At the ML-r2SCAN+U shifted to the HSE06 gap level, SrLaNbO$_2$Br$_2$ (I4mm, tetragonal) shows a Δn(λ → ∞) of 0.22.
According to ML-r2SCAN+U shifted to the HSE06 gap, Sn2AlMoO6 (C2/m) has a Δn(λ → ∞) of 0.15.
According to ML-r2SCAN+rVV10 shifted to the HSE06 gap, C12H12N2O2S2 (P21/c) has a Δn(λ → ∞) of 0.3.
At the ML-r2SCAN+rVV10 shifted to the HSE06 gap level, CsKCuCl$_4$ (P2$_1$/m, monoclinic) shows a Δn(λ → ∞) of 0.10.